Within ML-r2SCAN, lanthanum lead bismuth hafnium oxide glass (La0.5Pb0.2Bi0.19Hf0.11O1.455) (remark: a learned potential made the glass) is found to have a DC dielectric constant of 22.9.

Within ML-r2SCAN, zinc boron gallium oxide glass (Zn0.56B0.22Ga0.22O1.22) (remark: a learned potential made the glass) is found to have a DC dielectric constant of 10.4.

Te-Ge-Se glass (22 at.% Ge and 11 at.% Se, balance Te) was studied in ML-r2SCAN (remark: a learned potential made the glass), where its DC dielectric constant equals 24.5.

Hf20.3Al10.9Y6.4O53.6N8.7 glass was studied in ML-r2SCAN (remark: a learned potential made the glass), where its DC dielectric constant equals 17.4.

Te-Mg glass (39 at.% Mg, balance Te) was studied in ML-r2SCAN (remark: a learned potential made the glass), where its DC dielectric constant equals 14.8.

Within ML-r2SCAN, Ta-Nb-Te-O glass (cation ratio Ta:Nb:Te = 82:12:6) (remark: a learned potential made the glass) is found to have a DC dielectric constant of 20.0.

amorphous B43Ba30H27 oxynitride with 50% N was studied in ML-r2SCAN (remark: a learned potential made the glass), where its DC dielectric constant equals 10.2.

amorphous Al46Nb37Lu12Ge5 oxide was studied in ML-r2SCAN (remark: a learned potential made the glass), where its DC dielectric constant equals 13.7.

C-Si-Fe-N glass (29 at.% Si, 12 at.% Fe and 12 at.% N, balance C, 2.914 g/cc) was studied in ML-r2SCAN (remark: a learned potential made the glass), where its DC dielectric constant equals 14.4.

Sr23.7Hf20.2O40.4N15.7 glass was studied in ML-r2SCAN (remark: a learned potential made the glass), where its DC dielectric constant equals 15.5.

tantalum hafnium yttrium oxide glass (Ta0.59Hf0.24Y0.17O2.21) was studied in ML-r2SCAN (remark: a learned potential made the glass), where its DC dielectric constant equals 18.7.

La-H glass (12 at.% H, balance La, 2.167 g/cc) was studied in ML-r2SCAN (remark: a learned potential made the glass), where its DC dielectric constant equals 17.0.